Output of a DFT surrogate for materials that may not exist.

| compound | symmetry | case | method | result |
|---|---|---|---|---|
| Ba₃CdO₄ | I4/mmm | temperature: 300 | ML-r2SCAN | directionally averaged lattice thermal conductivity κl at 300 K for a monoisotopic composition (Peierls–Boltzmann equation, r2SCAN) 2.00 W/m-K |
| C₁₄H₁₄BrN | P1̄ | evaluated at temperature T = 300 K | ML-r2SCAN | isotopically pure κph 1.26 W/m-K |
| BaLuAgSe₃ | Cmcm | evaluated at temperature T = 300 K | ML-r2SCAN+rVV10 | isotopically pure κph 1.69 W/m-K |
| TlBS₃ | Cc | - | ML-r2SCAN+rVV10 | directionally averaged lattice thermal conductivity κl at 300 K for a monoisotopic composition (Peierls–Boltzmann equation, r2SCAN) 0.63 W/m-K |
| Pb₃SnTe₄ | Cmmm | temperature: 300 | ML-r2SCAN | directionally averaged lattice thermal conductivity κl at 300 K for a monoisotopic composition (Peierls–Boltzmann equation, r2SCAN) 1.09 W/m-K |
| BaGa2O4 | Cmc21 | at 300 K | ML-r2SCAN | isotopically pure κph 2.55 W/m-K |
| Si₁₆GaC₁₄N | Cmce | - | ML-r2SCAN | directionally averaged lattice thermal conductivity κl at 300 K for a monoisotopic composition (Peierls–Boltzmann equation, r2SCAN) 128 W/m-K |
| BaB4Se7 | Pmn21 | at 300 K | ML-r2SCAN | isotopically pure κph 3.6 W/m-K |
| AgInSnSe₄ | I4̄ | - | ML-r2SCAN+rVV10 | directionally averaged lattice thermal conductivity κl at 300 K for a monoisotopic composition (Peierls–Boltzmann equation, r2SCAN) 1.90 W/m-K |
| MnGaO(NO₄) | P2₁/c | evaluated at temperature T = 300 K | ML-r2SCAN+U | isotopically pure κph 3.03 W/m-K |
| ZrIn₂Pd₃F₁₂ | C2/m | evaluated at temperature T = 300 K | ML-r2SCAN+rVV10 | isotopically pure κph 0.92 W/m-K |
| LiHfZrIr₂CuSn₂ | R3m | temperature: 300 | ML-r2SCAN+rVV10 | directionally averaged lattice thermal conductivity κl at 300 K for a monoisotopic composition (Peierls–Boltzmann equation, r2SCAN) 1.14 W/m-K |
| ScZnCF | P2/c | temperature: 300 | ML-r2SCAN+rVV10 | directionally averaged lattice thermal conductivity κl at 300 K for a monoisotopic composition (Peierls–Boltzmann equation, r2SCAN) 5.6 W/m-K |
| YBO₃ | P1 | evaluated at temperature T = 300 K | ML-r2SCAN | isotopically pure κph 3.6 W/m-K |
| BiSc₃S₆ | P2₁/m | - | ML-r2SCAN+rVV10 | directionally averaged lattice thermal conductivity κl at 300 K for a monoisotopic composition (Peierls–Boltzmann equation, r2SCAN) 1.58 W/m-K |
| CdFeCo₃Ge₇O₂₂ | P1 | evaluated at temperature T = 300 K | ML-r2SCAN+U | isotopically pure κph 5.0 W/m-K |